Output of a DFT surrogate (not first-principles results):

We ran ML-r²SCAN+rVV10 on NiWO4(010) [P2/c]/IrGe4(10-10) [P3121] and found that its shortest distance across is 1.96 Å. We ran ML-r²SCAN+rVV10 on Ho(10-10) [P63/mmc]/Ni3Se2(10-11) [R32] and found that its shortest distance across is 2.58 Å. We ran ML-r²SCAN+rVV10 on NaCl(100) [Fm-3m]/BaAgP(0001) [P63/mmc] and found that its shortest distance across is 3.17 Å. We ran ML-r²SCAN+rVV10 on SiO2(10-10) [P3221]/Cu(111) [Fm-3m], coincidence cell 4 and found that its shortest distance across is 1.86 Å. When CaMoO4(001) [I41/a]/Sb2S3(100) [Pnma] is calculated with ML-r²SCAN+rVV10, the shortest distance across is 2.78 Å. We ran ML-r²SCAN+rVV10 on P63/mcm Hf5Si3(10-10) on R-3 ZnPtF6(01-12) and found that its shortest distance across is 1.96 Å. When Pmmn Cu3Al(100) on Im-3m W(110), fit 2 is calculated with ML-r²SCAN+rVV10, the shortest distance across is 2.54 Å. We ran ML-r²SCAN+rVV10 on Sn(100) [I41/amd]/Li2S(111) [Fm-3m] and found that its shortest distance across is 2.95 Å.